Estimates for ideal, clean interfaces

tetragonal FePt(001) deposited on orthorhombic In₄Te₃(010) was studied in ML-estimated r2SCAN+rVV10 (remark: this method failed a lab check: work of separation), where its work of separation W_sep equals 1.68 J m⁻².

Within ML-estimated r2SCAN+rVV10, I41/amd YSi2(001) on Fm-3m CaSe(100) (remark: this method failed a lab check: work of separation) is found to have a work of separation W_sep of 0.52 J m⁻².